| formula | symmetry | method | reflectivity at 650 nm [%] |
|---|---|---|---|
| PdPt₂Rh₉ | P4/mmm, no. 123 | ML-DFT (r2SCAN) | 81.6 |
| Al₃IrTh | Imma, no. 74 | ML-DFT (r2SCAN) | 54.0 |
| Sc2PtZn | C2/m | ML-DFT (r2SCAN) | 58.2 |
| S₃Y₂Zn | P-3m1, no. 164 | ML-DFT (r2SCAN) | 49.4 |
| CoGa₂Rh | Pmm2, no. 25 | ML-DFT (r2SCAN) | 52.5 |
| AlOs₃Si₂ | P4/mmm, no. 123 | ML-DFT (r2SCAN) | 24.1 |
| GaInSn₂ | P4/mmm, no. 123 | ML-DFT (r2SCAN) | 86.0 |
| IrLaZr | Pnma, no. 62 | ML-DFT (r2SCAN) | 49.4 |